Machine-learning estimates, not calculations

baddeleyite-type HfO2, nearest-neighbor S_{O}–Cr_{i} pair by ML-HSE06 -> binding energy (positive if they attract) (S_O(0) + Cr_i(-2) → S_O–Cr_i(-2)) 0.69 eV
wurtzite GaN (P63mc), Li on Ga's site next to interstitial N by surrogate HSE06 (remark: shallow levels aren't counted) -> transition level above valence band (+2/+1) 0.57 eV
rhombohedral YOF (No. 166), interstitial N diffusion, 3+ charge state by surrogate HSE06 -> migration barrier 1.24 eV
Ge, nearest-neighbor H_{Ge}–Si_{Ge} pair by surrogate HSE06 -> binding energy (positive if they attract) (between neutral defects) -0.02 eV
α-Al2O3 (No. 167), nearest-neighbor P_{O}–W_{Al} pair by surrogate HSE06 -> binding energy (positive if they attract) (Fermi level at mid-gap) 1.87 eV
tetragonal SnO (No. 129), interstitial Co diffusion, 1+ charge state by ML-predicted HSE06 -> migration barrier 0.71 eV
cubic BAs (No. 216), nearest-neighbor V_{As}–Cl_{i} pair by surrogate HSE06 -> binding energy (positive if they attract) (Fermi level at mid-gap) 3.67 eV
4H-SiC (P63mc), Al on Si's site next to interstitial F by ML-HSE06 -> binding energy (positive if they attract) (Fermi level at the valence band's top) 0.88 eV
rutile GeO2, nearest-neighbor B_{Ge}–Sb_{Ge} pair by surrogate HSE06 -> binding energy (positive if they attract) (B_Ge(-1) + Sb_Ge(+1) → B_Ge–Sb_Ge(0)) 0.63 eV
m-ZrO2, nearest-neighbor As_{O}–K_{i} pair by surrogate HSE06 (remark: shallow levels aren't counted) -> transition level above valence band (+6/+4) 1.68 eV
ZnGaInO4 (No. 10), nearest-neighbor La_{Ga}–S_{O} pair, chemically ordered alloy by ML-HSE06 (remark: shallow levels aren't counted) -> transition level above valence band (+4/+2) 0.72 eV
ZrHfO4 (No. 7), nearest-neighbor Ta_{Hf}–Cu_{i} pair, chemically ordered alloy by ML-HSE06 -> binding energy (positive if they attract) (Ta_Hf(0) + Cu_i(+1) → Ta_Hf–Cu_i(+1)) 0.36 eV
zincblende BN (No. 216), diffusion of the Na_{B}-V_{B} complex, 5- charge state by ML-predicted HSE06 -> migration barrier 3.35 eV
zincblende ZnS (No. 216), interstitial Ta diffusion, 3+ charge state by ML-r2SCAN -> migration barrier 1.36 eV
TaN (P-6m2), Mo migration by the vacancy mechanism, WC-type, on N's site, paired with a vacancy of N by surrogate r2SCAN -> migration barrier 4.84 eV
bixbyite In2O3, nearest-neighbor Ag_{In}–N_{O} pair by estimated HSE06 -> binding energy (positive if they attract) (Ag_In(-2) + N_O(0) → Ag_In–N_O(-2)) 0.31 eV
AlN, nearest-neighbor As_{N}–Zn_{Al} pair by surrogate HSE06 -> binding energy (positive if they attract) (As_N(+1) + Zn_Al(0) → As_N–Zn_Al(+1)) 1.8 eV
rutile TiO2 (P42/mnm), In on Ti's site next to a vacancy of Ti by ML-estimated HSE06 (remark: shallow levels aren't counted) -> transition level above valence band (-1/-5) 1.16 eV
beta-Si3N4 (No. 176), nearest-neighbor Hf_{Si}–Se_{N} pair by ML-predicted HSE06 (remark: shallow levels aren't counted) -> transition level below conduction band (+1/0) 2.19 eV
ceria (CeO2) (No. 225), nearest-neighbor C_{Ce}–K_{Ce} pair by ML-estimated HSE06 (remark: shallow levels aren't counted) -> transition level above valence band (0/-1) 0.95 eV
rhombohedral AlLaO3 (No. 167), nearest-neighbor Ca_{La}–K_{Al} pair by ML-HSE06 (remark: shallow levels aren't counted) -> transition level above valence band (-1/-2) 1.71 eV
MgO, nearest-neighbor N_{O}–Y_{Mg} pair by ML-predicted HSE06 -> binding energy (positive if they attract) (between neutral defects) 4.8 eV
CdTe, nearest-neighbor C_{Cd}–V_{Cd} pair by estimated HSE06 -> binding energy (positive if they attract) (C_Cd(+2) + v_Cd(0) → C_Cd–v_Cd(+2)) 0.45 eV
β-Ga2O3 (No. 12), interstitial vanadium diffusion, 4+ charge state by ML-estimated r2SCAN -> migration barrier 0.94 eV
antiferrodistortive TiSrO3, nearest-neighbor As_{O}–Mg_{Ti} pair by ML-HSE06 -> binding energy (positive if they attract) (Fermi level at the host's own trapped hole's level) 0.66 eV
cubic Y2O3, nearest-neighbor I_{O}–N_{O} pair by ML-predicted HSE06 -> binding energy (positive if they attract) (I_O(+1) + N_O(+3) → I_O–N_O(+4)) 0.3 eV
zinc-blende InP (F-43m), Se on P's site next to interstitial C by ML-predicted HSE06 -> binding energy (positive if they attract) (Fermi level at the valence band's top) -0.73 eV
Si, diffusion of the B_{Si}-V_{Si} complex, 2- charge state by ML-estimated r2SCAN -> migration barrier 2.2 eV
cubic Sc2O3, nearest-neighbor Si_{Sc}–Ni_{i} pair by ML-predicted HSE06 -> binding energy (positive if they attract) (Fermi level at the conduction band's bottom) 1.09 eV
sinoite (Si2N2O), nearest-neighbor Fe_{Si}–Te_{O} pair by estimated HSE06 -> binding energy (positive if they attract) (Fermi level at mid-gap) 0.68 eV
zinc-blende GaAs (F-43m), Fe on Ga's site next to Sr on Ga's site by ML-HSE06 (remark: shallow levels aren't counted) -> transition level above valence band (-1/-2) 0.8 eV
tungstenite (WS2) (No. 194), nearest-neighbor Al_{W}–Sn_{W} pair by surrogate HSE06 (remark: shallow levels aren't counted) -> transition level above valence band (-1/-2) 0.48 eV